Estimates for ideal, clean interfaces

We ran ML-r2SCAN+rVV10 on a Mg(0001)/RuB2(210) stack (remark: this method has passed no lab check, and failed one on pairs that react) and found that its W_sep is 2.52 J/m2.

We ran ML-r2SCAN+rVV10 on Pm-3m SrTiO3(110) on Fm-3m CdF2(110) and found that its W_sep is 1.43 J/m2.